Machine-learning estimates, not calculations

We ran ML-estimated r²SCAN+rVV10 on a Ba3Nb2O8 (0001)/FeAs2 (010) junction and found that its work of separation is 0.38 J/m². We ran ML-estimated r²SCAN+rVV10 on P63/mmc Ti2AlC(0001) on Pm-3n Cr3Si(100) and found that its work of separation is 4.75 J/m². When C2/c Ba2ZnO3(001) on F-43m AlAs(100) is calculated with ML-estimated r²SCAN+rVV10, the work of separation is 1.48 J/m². We ran ML-estimated r²SCAN+rVV10 on a CuInSe2 (101)/Na2Te (110) junction and found that its work of separation is 0.55 J/m². When a TlCl (110)/MgTe2O5 (001) junction is calculated with ML-estimated r²SCAN+rVV10, the work of separation is 0.29 J/m². When a NiGe (101)/NbP (101) junction is calculated with ML-estimated r²SCAN+rVV10, the work of separation is 3.08 J/m². We ran ML-estimated r²SCAN+rVV10 on a Bi (0001)/TiRu (111) junction and found that its work of separation is 2.43 J/m². We ran ML-estimated r²SCAN+rVV10 on Pt (111) bonded to rock salt-structured HfC (110) (remark: this method has passed no lab check, and failed one on pairs that react) and found that its work of separation is 5.06 J/m². When P4/mmm NbIr(100) on Pmc21 AlGaN2(100) [wurtzite (11-20)] is calculated with ML-estimated r²SCAN+rVV10 (remark: this method failed a lab check: work of separation), the work of separation is 3.07 J/m². We ran ML-estimated r²SCAN+rVV10 on a HfRu (110)/RbCl (110) junction (remark: this method failed a lab check: work of separation) and found that its work of separation is 0.55 J/m². We ran ML-estimated r²SCAN+rVV10 on a Ti (0001)/Rb2Se3 (010) junction (remark: this method failed a lab check: work of separation) and found that its work of separation is 2.61 J/m². We ran ML-estimated r²SCAN+rVV10 on a RhF3 (01-12)/ScTaO4 (010) junction and found that its work of separation is 1.64 J/m². When a PtCoO2 (01-12)/RuAs2 (010) junction is calculated with ML-estimated r²SCAN+rVV10 (remark: this method failed a lab check: work of separation), the work of separation is 1.69 J/m². We ran ML-estimated r²SCAN+rVV10 on a ScGe (001)/BaS3 (100) junction (remark: this method failed a lab check: work of separation) and found that its work of separation is 1.67 J/m². When Cu3Au (111) bonded to Ta-ended CuAl2-structured Ta2B (001) is calculated with ML-estimated r²SCAN+rVV10 (remark: this method has passed no lab check, and failed one on pairs that react), the work of separation is 3.99 J/m². We ran ML-estimated r²SCAN+rVV10 on Pm-3m LaMg(100) on Pm-3m Sr3SnO(100) and found that its work of separation is 1.34 J/m². When a Ti (0001)/Ag2ZnSiS4 (010) junction is calculated with ML-estimated r²SCAN+rVV10 (remark: this method failed a lab check: work of separation), the work of separation is 2.33 J/m². When a Pt6Si5 (001)/SrMg2Sb2 (0001) junction is calculated with ML-estimated r²SCAN+rVV10 (remark: this method failed a lab check: work of separation), the work of separation is 1.66 J/m². When a Pt5Se4 (001)/hexagonal YSi2 (10-11) junction is calculated with ML-estimated r²SCAN+rVV10, the work of separation is 1.57 J/m². When Pnma NaMgF3(101) on Fm-3m AgCl(100) is calculated with ML-estimated r²SCAN+rVV10, the work of separation is 0.72 J/m². We ran ML-estimated r²SCAN+rVV10 on a Ni2Si (100)/MgTe2O5 (010) junction (remark: this method failed a lab check: work of separation) and found that its work of separation is 1.18 J/m². We ran ML-estimated r²SCAN+rVV10 on a NbSb2 (20-1)/Pt (111) junction and found that its work of separation is 2.92 J/m². We ran ML-estimated r²SCAN+rVV10 on a NiFe2O4 (100) [spinel (110)]/LiAlGe (110) junction and found that its work of separation is 2.35 J/m². We ran ML-estimated r²SCAN+rVV10 on a Ti3AlN (100)/K2Te (111) junction (remark: this method failed a lab check: work of separation) and found that its work of separation is 0.47 J/m². When R-3m RbPrSe2(10-11) on P63/mmc SrCuAs(10-10) is calculated with ML-estimated r²SCAN+rVV10, the work of separation is 0.6 J/m². We ran ML-estimated r²SCAN+rVV10 on Pm-3m NiAl(110) on F-43m AlAs(110) (remark: this method failed a lab check: work of separation) and found that its work of separation is 1.56 J/m². When a Mg (10-11)/PtGe (001) junction is calculated with ML-estimated r²SCAN+rVV10, the work of separation is 2.21 J/m². We ran ML-estimated r²SCAN+rVV10 on a CaS (100)/KNdTe2 (10-11) junction and found that its work of separation is 0.27 J/m². When a W2B (001)/Sr4As2O (001) junction is calculated with ML-estimated r²SCAN+rVV10 (remark: this method failed a lab check: work of separation), the work of separation is 1.47 J/m². We ran ML-estimated r²SCAN+rVV10 on a Nb5B6 (010)/SnS2 (0001) junction (remark: this method failed a lab check: work of separation) and found that its work of separation is 3.3 J/m². When P63/mmc Tc(0001) on Pm-3m TbZn(111) is calculated with ML-estimated r²SCAN+rVV10, the work of separation is 3.6 J/m². When a ZrMo2 (110)/PrCd (110) junction is calculated with ML-estimated r²SCAN+rVV10, the work of separation is 3.08 J/m².